compound & space group & system & method & result \\
\hline
Al$_{16}$Si$_{8}$TeSe$_{7}$ & I$\bar{4}$, tetragonal & T = 300 K & ML-r²SCAN+rVV10 & κ$_{L}$ (isotopically pure) 13.4 W/(m K) \\
Zn$_{2}$OSe & I$\bar{4}$2d, tetragonal & - & ML-r2SCAN & average lattice thermal conductivity κ$_{L}$ at 300 K without isotope scattering (Boltzmann transport equation, r2SCAN) 12.1 W/(m K) \\
LiSrP & Pnma, orthorhombic & - & ML-r2SCAN & average lattice thermal conductivity κ$_{L}$ at 300 K without isotope scattering (Boltzmann transport equation, r2SCAN) 3.20 W/(m K) \\
ScPaGe$_{2}$S$_{7}$ & Cmcm, orthorhombic & - & ML-r2SCAN & average lattice thermal conductivity κ$_{L}$ at 300 K without isotope scattering (Boltzmann transport equation, r2SCAN) 3.5 W/(m K) \\